# Machine-learning estimates for known or invented materials

[ML-r²SCAN] Al8Co4Ge9 (R-3m): product of resistivity and mean free path = 26.3 ×10⁻¹⁶ Ω m²
[ML-r²SCAN] YHf3Zr2Cu (I4/m): formation energy with SOC = 0.03 eV/atom
[ML-r²SCAN] Y6CSe3Au2 (C2/m): color coordinate L* = 62.1
[ML-r²SCAN] CaMg3GeN4 (I41/a), (110) surface: direction-averaged surface stress (tensile positive) = -0.08 N/m
[ML-r²SCAN] ZnAgSn2Ga (I4mm): transverse wave speed cT = 1.46 km s⁻¹
[ML-r²SCAN] CaTaSbO6 (P-31c): E_coh with spin-orbit coupling = 5.85 eV/atom
[ML-r²SCAN] Mn2Tc3Sn (P6_3/mmc): transverse wave speed cT = 2.47 km s⁻¹
[ML-HSE06] BaAg2SiO4(001) (I222), from the bulk band edges: electron affinity = 2.49 eV
[ML-r²SCAN] BaSrPbO3 (P6_3): vibrational Helmholtz free energy at 200 K = 14.2 meV atom⁻¹
[ML-r²SCAN] La4Pd12Pt (Im-3m): hydrostatic bulk modulus = 126 GPa
[ML-r²SCAN] YZr4Sn4Mo (Pm): product of resistivity and mean free path = 30.8 ×10⁻¹⁶ Ω m²
[ML-r²SCAN] Zn2InVN4 (Pmn21), at 300 K: isochoric heat capacity Cv = 2.51 MJ/(m³ K)